According to ML-r2SCAN, a neutral Y vacancy in YPO4 [P21/c] (Y-rich) has a defect formation energy of 16.00 eV.
At the ML-r2SCAN level, amorphous Zr-Al-Ti-O-N (cation ratio Zr:Al:Ti = 54:36:10, N/(N+O) = 0.3) (remark: a learned potential made the glass) shows an estimated E_gap (incl. tail states) of 2.54 eV.
According to ML-r2SCAN, NbGe2 on InGaP2(001) has an interface energy E_int of 0.95 J/m^2.
At the ML-r²SCAN and r²SCAN+rVV10 level, tetragonal BiSr2Ca2SbO [I4mm] shows a total (electronic + ionic) dielectric constant of 18.2.